{"compound": "AgBiSiSe4", "space_group": "P4/nbm", "system": "(112) surface", "method": "ML-r2SCAN+rVV10", "ionization potential [eV]": 5.55}
{"compound": "Ge solute in Cu at 600 K", "method": "ML-r²SCAN", "free energy of segregation to grain boundaries [eV]": -0.39}
{"compound": "BaPt4Ga6", "space_group": "No. 187", "method": "ML-r²SCAN", "bulk modulus [GPa]": 123}
{"compound": "BaIr2GaB", "space_group": "I4mm", "system": "(001) surface", "method": "ML-r²SCAN", "work function [eV]": 1.70}
{"compound": "P4_2/mnm ZnF2(101) deposited on P4_2/mnm MgSb2O6(100)", "method": "ML-r2SCAN+rVV10 with HSE06 band edges", "valence offset (film less substrate) [eV]": -1.15}
{"compound": "Er7TlI12", "space_group": "R-3", "method": "ML-r2SCAN+rVV10", "mean electron effective mass [electron masses]": 1.04}
{"compound": "a-Ba0.58Ta0.42O1.63", "method": "ML-r²SCAN", "remark": "a learned potential made the glass", "static dielectric constant": 13.9}
{"compound": "AgSr2ScSe4", "space_group": "No. 6", "method": "ML-r2SCAN+rVV10", "formation energy [eV per atom]": -1.79}
{"compound": "P6_3/m Nb3S4(11-20)/P6_3/mmc InSe(0001)", "method": "ML-r2SCAN+rVV10 with HSE06 band edges", "remark": "this method failed a lab check", "electron barrier [eV]": 0.04}
{"compound": "Pm-3m Ti3InN(100)/P-4m2 HgCdTe2(001) [zincblende (100)]", "method": "ML-r2SCAN+rVV10 with HSE06 band edges", "remark": "this method failed a lab check", "electron barrier [eV]": -0.32}
{"compound": "NaAcS2", "space_group": "No. 141", "system": "300 K", "method": "ML-r²SCAN", "isotopically pure lattice thermal conductivity [W/(m K)]": 2.16}
{"compound": "Hf4Ti4InPd", "space_group": "No. 6", "method": "ML-r²SCAN", "plasma frequency [eV]": 1.95}
{"compound": "Tl4In2Se2SO3", "space_group": "No. 5", "method": "ML-r²SCAN", "shear modulus [GPa]": 12.0}
{"compound": "Zr2AgN", "space_group": "No. 63", "system": "neutral N vacancy defect (VN), N-rich chemical potentials", "method": "ML-r²SCAN", "formation energy [eV]": 4.26}
{"compound": "Al2Mo3O12", "space_group": "Cm", "method": "ML-r2SCAN and HSE06", "static dielectric constant": 7.1}
{"compound": "Ba6PdPt2", "space_group": "No. 164", "method": "ML-r2SCAN+rVV10", "shear modulus [GPa]": 7.2}